ML-HSE gives BiCO₃F (Amm2) an electronic permittivity of 3.65.

ML-r²SCAN gives La₄MnGa₆Si₄Ir₄ (P1) an energy of formation of -0.81 eV per atom.

ML-r²SCAN predicts that Pd₃Bi₃Cu₂Zn (P-1) (remark: without LO-TO splitting) has a top optical phonon of 191 cm⁻¹.

ML-r2SCAN+rVV10 predicts that Mo₃HfAs₄(10-1) (Pm) has a surface energy of 1.65 J/m².